* intermetallic CaYCs4Zn2 in P4/mmm: ML-r²SCAN plasma frequency 2.19 eV
* barium calcium gallium silicide BaCaGaSi in Amm2: ML-r²SCAN plasma frequency 2.12 eV
* intermetallic LuY12Mg45 in R3m: ML-r²SCAN plasma frequency 2.57 eV
* Y9Cu6BiO4 in Pm: ML-r²SCAN plasma frequency 2.28 eV
* magnesium rhodium phosphide MgRh3P2 in C2/m: ML-r²SCAN plasma frequency 2.58 eV
* MgScMn3In3 in Imm2: ML-r²SCAN+rVV10 plasma frequency 2.37 eV
* titanium aluminum antimonide Ti5AlSb3 in Pnma: ML-r²SCAN plasma frequency 1.77 eV
* Hf3Ti4MnB10C3 in P3m1: ML-r²SCAN plasma frequency 2.67 eV